Surrogate-model predictions

With ML-predicted r2SCAN+rVV10, we obtain for Fm-3m ThGe(100) on R-3m RbSmO2(0001) (remark: this method failed a lab check: work of separation) a work of separation of 0.3 J/m².
With ML-predicted r2SCAN+rVV10, we obtain for cubic Si(111) covered by γ′-Cu$_{3}$Al(100) (remark: this method failed a lab check: work of separation) a work of separation of 2.7 J/m².
With ML-predicted r2SCAN+rVV10, we obtain for Pm-3m ScPt(110) on Fm-3m LiI(111) (remark: this method failed a lab check: work of separation) a work of separation of 0.64 J/m².
With ML-predicted r2SCAN+rVV10, we obtain for cubic Mo$_{3}$Si(111) covered by body-centered tetragonal In(101) a work of separation of 3 J/m².
With ML-predicted r2SCAN+rVV10, we obtain for hexagonal CdSe(0001)A covered by rhombohedral B(10$\bar{1}$1) a work of separation of 1.68 J/m².
With ML-predicted r2SCAN+rVV10, we obtain for orthorhombic Ag$_{2}$BaSnS$_{4}$(010) covered by rhombohedral RbDyS$_{2}$(0001) a work of separation of 0.35 J/m².
Calculations on Fm-3m MgO(100) on Fddd Ag2SO4(001) with ML-predicted r2SCAN+rVV10 yield a work of separation of 0.85 J/m².
With ML-predicted r2SCAN+rVV10, we obtain for tetragonal SnF$_{4}$(001) covered by orthorhombic Ru$_{5}$Si$_{3}$(100) (remark: this method failed a lab check: work of separation) a work of separation of 0.97 J/m².
With ML-predicted r2SCAN+rVV10, we obtain for L10 MnPt(110) covered by hexagonal LaZn$_{5}$(0001) a work of separation of 3.19 J/m².
Calculations on antifluorite Be$_{2}$C(111) covered by hexagonal Nb$_{2}$AlC(0001) with ML-predicted r2SCAN+rVV10 (remark: this method failed a lab check: work of separation) yield a work of separation of 4.56 J/m².
With ML-predicted r2SCAN+rVV10, we obtain for Sn(100) on top of Ta-terminated tungsten carbide-type TaN(10$\bar{1}$1) (remark: this method has passed no lab check, and failed one on pairs that react) a work of separation of 2.99 J/m².
Calculations on tetragonal Ti$_{5}$Se$_{4}$(110) covered by orthorhombic YGe(111) with ML-predicted r2SCAN+rVV10 yield a work of separation of 1.1 J/m².
With ML-predicted r2SCAN+rVV10, we obtain for Cmcm YSi(001) on I41md NbAs(101) a work of separation of 2.06 J/m².
With ML-predicted r2SCAN+rVV10, we obtain for orthorhombic YCuS$_{2}$(100) covered by cubic YP(100) (remark: this method failed a lab check: work of separation) a work of separation of 0.86 J/m².
With ML-predicted r2SCAN+rVV10, we obtain for P4/nmm ZrS(001) on Fm-3m Pd(110) a work of separation of 2.25 J/m².
With ML-predicted r2SCAN+rVV10, we obtain for triclinic Te$_{3}$SeO$_{8}$(001) covered by trigonal Ag$_{2}$F(01$\bar{1}$1) (remark: this method failed a lab check: work of separation) a work of separation of 0.51 J/m².